Estimated by a model fitted to DFT

{"compound": "monoclinic HfO2", "system": "C replacing an O atom next to Fe in place of one Hf atom", "method": "surrogate HSE06", "remark": "shallow levels aren't counted", "transition level for +5/+4 relative to the VBM [eV]": 1.65}
{"compound": "2H-WSe2", "system": "substitutional Si on the W sublattice paired with Ta in place of one W atom", "method": "estimated HSE06", "remark": "shallow levels aren't counted", "transition level above valence band (0/-1) [eV]": 0.07}
{"compound": "zircon, ZrSiO4", "system": "1NN complex of the Nb_Zr substitutional defect with one Zn atom in place of a host Si atom", "method": "ML-predicted HSE06", "remark": "shallow levels aren't counted", "ε(+1/0) − E_V [eV]": 0.94}
{"compound": "beta-Ga2O3", "space_group": "C2/m", "system": "V_Ga-V_Ga pair", "method": "ML-estimated HSE06", "remark": "shallow levels aren't counted", "0/-2 charge-state transition energy above the VBM [eV]": 1.9}
{"compound": "4H-SiC", "system": "1NN complex of the Li_Si substitutional defect with the N_C substitutional defect", "method": "ML-predicted HSE06", "remark": "shallow levels aren't counted", "-1/-2 ionization level above the VBM [eV]": 1.43}
{"compound": "hexagonal La2O3", "space_group": "P-3m1", "system": "Al on La's site next to interstitial Fe", "method": "ML-HSE06", "remark": "shallow levels aren't counted", "ε(+3/+2) − E_V [eV]": 1.73}
{"compound": "diamond cubic Si", "system": "vanadium interstitial adjacent to a substitutional Mo dopant", "method": "estimated DFT-HSE06", "remark": "shallow levels aren't counted", "(+2/+1) defect level above the top of the valence band [eV]": 0.26}
{"compound": "hafnon, HfSiO4", "system": "Sr_Si-Zr_Hf complex", "method": "estimated HSE06", "remark": "shallow levels aren't counted", "transition level above valence band (+1/0) [eV]": 1.01}
{"compound": "InGaZnO4", "space_group": "P2/m", "system": "Al at a Ga site paired with a Li atom occupying a Ga site, an ordered alloy", "method": "estimated HSE06", "remark": "shallow levels aren't counted", "transition level above valence band (0/-1) [eV]": 0.76}
{"compound": "cubic yttrium(III) oxide", "system": "lutetium substituting for yttrium adjacent to vanadium at an interstitial site", "method": "ML-estimated HSE06", "remark": "shallow levels aren't counted", "(0/−) thermodynamic transition level above the valence band edge [eV]": 5.17}
{"compound": "α-quartz SiO2", "system": "Li_i-N_i pair", "method": "ML-estimated HSE06", "remark": "shallow levels aren't counted", "transition level above valence band (+1/0) [eV]": 2.41}
{"compound": "zinc-blende InP", "space_group": "F-43m", "system": "nearest-neighbour pair of Nb on the In sublattice and one K atom in an interstitial position", "method": "ML-estimated HSE06", "remark": "shallow levels aren't counted", "transition level above valence band (+2/+1) [eV]": 0.64}
{"compound": "zinc-blende GaAs", "system": "Ta_Ga substitutional defect paired with substitutional Si on the Ga site at nearest-neighbour distance", "method": "ML-predicted HSE06", "remark": "shallow levels aren't counted", "thermodynamic charge transition level (+3/+2) from the valence band [eV]": 0.31}
{"compound": "monoclinic ZrO2", "system": "Ba on Zr's site next to interstitial N", "method": "ML-estimated HSE06", "remark": "shallow levels aren't counted", "thermodynamic +3/+2 level above the valence band [eV]": 0.99}
{"compound": "zinc-blende ZnS", "system": "Lu at a Zn site beside a Ca_Zn substitution", "method": "ML-HSE06", "remark": "shallow levels aren't counted", "ε(0/-1) above the valence band maximum [eV]": 3.26}
{"compound": "diamond", "system": "complex of Al on the C site and a Cl_i interstitial", "method": "ML-estimated HSE06", "remark": "shallow levels aren't counted", "+1/0 level relative to the VBM [eV]": 0.53}
{"compound": "α-Al2O3", "system": "substitutional Sn on the Al site next to substitutional Ge on the Al site", "method": "ML-HSE06", "remark": "shallow levels aren't counted", "ε(-2/-4) above the valence band maximum [eV]": 7.93}
{"compound": "rutile TiO2", "system": "lithium atom at an interstitial site beside the titanium vacancy", "method": "ML-estimated HSE06", "remark": "shallow levels aren't counted", "+1/-3 ionization level above the VBM [eV]": 1.01}
{"compound": "beta-Si3N4", "system": "complex of the Sc-on-Si substitution and Mg substituting for Si at nearest-neighbour separation", "method": "ML-estimated HSE06", "remark": "shallow levels aren't counted", "transition level above valence band (-1/-2) [eV]": 1.36}
{"compound": "wurtzite GaN", "space_group": "P63mc", "system": "nearest-neighbor pair of Sn in place of one Ga atom and substitutional Ag on the Ga sublattice", "method": "ML-predicted HSE06", "remark": "shallow levels aren't counted", "energy of the +1/0 transition above the valence band top [eV]": 0.5}
{"compound": "bixbyite In2O3", "space_group": "Ia-3", "system": "Y on the In sublattice immediately neighbouring P on the O sublattice", "method": "ML-HSE06", "remark": "shallow levels aren't counted", "transition level for +3/+1 relative to the VBM [eV]": 1.78}
{"compound": "diamond-cubic Ge", "space_group": "Fd-3m", "system": "Co_i defect immediately neighbouring Te at a site normally held by Ge", "method": "estimated HSE06", "remark": "shallow levels aren't counted", "transition level for +3/+2 relative to the VBM [eV]": 0.45}
{"compound": "bulk hexagonal BN", "system": "C_i defect adjacent to Fe at an interstitial site", "method": "ML-estimated HSE06", "remark": "shallow levels aren't counted", "ε(+2/+1) referenced to the valence band edge [eV]": 0.48}
{"compound": "molybdenite (MoS2)", "space_group": "P63/mmc", "system": "missing sulfur atom beside gallium substituting for molybdenum", "method": "surrogate HSE06", "remark": "shallow levels aren't counted", "transition level above valence band (-2/-3) [eV]": 1.31}
{"compound": "HfZrO4", "space_group": "Pc", "system": "nearest-neighbor pair of W on the Hf site and a C_Zr substitution, an ordered alloy", "method": "ML-predicted HSE06", "remark": "shallow levels aren't counted", "ε(+2/+1) above the valence band maximum [eV]": 3.31}
{"compound": "litharge-type SnO", "system": "one W atom in place of a host Sn atom next to a vacant O site", "method": "ML-estimated HSE06", "remark": "shallow levels aren't counted", "thermodynamic +2/+1 level above the valence band [eV]": 0.44}
{"compound": "rutile GeO2", "system": "W on the Ge sublattice as a nearest neighbour of the Y_Ge substitutional defect", "method": "surrogate HSE06", "remark": "shallow levels aren't counted", "location of ε(0/-1) above the valence band edge [eV]": 3.71}
{"compound": "CuAu-I ordered InGaAs2", "space_group": "P-4m2", "system": "Na-on-Ga substitution and a single Ti atom replacing In on neighbouring sites, an ordered alloy", "method": "ML-predicted HSE06", "remark": "shallow levels aren't counted", "thermodynamic charge transition level (0/-1) from the valence band [eV]": 0.02}
{"compound": "orthorhombic Si2N2O", "system": "As on O's site next to B on Si's site", "method": "ML-predicted HSE06", "remark": "shallow levels aren't counted", "E(0/-1) − E_VBM [eV]": 2.57}
{"compound": "MgO", "space_group": "Fm-3m", "system": "B on Mg's site next to C on O's site", "method": "ML-estimated HSE06", "remark": "shallow levels aren't counted", "0/-1 charge-state transition energy above the VBM [eV]": 3.54}
{"compound": "α-BeO", "system": "N_O-V_Be complex", "method": "estimated HSE06", "remark": "shallow levels aren't counted", "thermodynamic +3/+2 level above the valence band [eV]": 0.79}